Estimates, from a fitted model

> what's the room-temperature ML-estimated lattice constant c of Mo$_2$TiLaC$_2$ (#194)?
6.24 Angstrom
BiSeBrO$_3$'s room-temperature ML-estimated band gap energy is 3.00 eV.
Under ambient conditions, LiPrTiO4 has an ML-estimated thermal conductivity of 1.49 W/(m K).
Here, Er2Ti2S2O5 has an ML-estimated band-gap energy of 1.71 eV.
CuPt$_2$F$_6$; ML-estimated highest Raman-active frequency; 636 cm-1
In addition, the ML-estimated high-frequency dielectric constant of Y$_4$Ga$_6$Ge$_6$O$_{27}$ is 3.2.
Similarly, the ML-estimated forbidden gap of SrMg0.95Ni0.05ZnN2 (space group P-3m1) is 2.36 electron volts.
LiCeGa$_4$Se$_8$? ML-estimated band gap is 2.02 electron volts.
Example 2.3. Cr0.9Mn0.1 has an ML-estimated elastic constant C11 of 269 GPa.
Si(Ta$_3$S$_4$)$_2$ has an ML-estimated polycrystalline bulk modulus that is 126 GPa.
Hint: Ge$_{0.96}$In$_{0.04}$Te has an ML-estimated band gap of 0.40 eV.
Per our discussion, Ga0.2Mn6O9PtSi1.8 has an ML-estimated Debye temperature of 430 K.